Machine-learning estimates for possibly hypothetical materials:

Within ML-r2SCAN+rVV10, BaNiO₃(10-10) [P6₃/mmc] on top of ZnS(110) [F-43m] (remark: this method failed a lab check) is found to have a work of separation of 0.6 J/m².
Within ML-r2SCAN+rVV10, PbF₂(110) [Fm-3m] on top of BeTe(100) [F-43m], fit 2 (remark: this method failed a lab check) is found to have a work of separation of 1.2 J/m².
Within ML-r2SCAN+rVV10, Fm-3m Ca(110) on Fm-3m Cu(110), fit 2 (remark: this method failed a lab check) is found to have a work of separation of 2.3 J/m².
Within ML-r2SCAN+rVV10, Fm-3m Al(100) on C2/c Nb2O5(100) (remark: this method failed a lab check) is found to have a work of separation of 1.4 J/m².
Cu₂SnTe₃(010) [Imm2] on top of Ga₂O₃(10-11) [R-3c] was studied in ML-r2SCAN+rVV10 (remark: this method failed a lab check), where its work of separation equals 0.6 J/m².
Zr₃GeO₈(001) [I-42m] on top of ScAl₃(100) [Pm-3m] was studied in ML-r2SCAN+rVV10 (remark: this method failed a lab check), where its work of separation equals 2.3 J/m².
Within ML-r2SCAN+rVV10, Ca(110) [Fm-3m] on top of In₄Sn₃O₁₂(001) [P-1] (remark: this method failed a lab check) is found to have a work of separation of 4.2 J/m².
CuAu(001) [P4/mmm] on top of BaNb₄O₆(001) [P4/mmm] was studied in ML-r2SCAN+rVV10 (remark: this method failed a lab check), where its work of separation equals 1.7 J/m².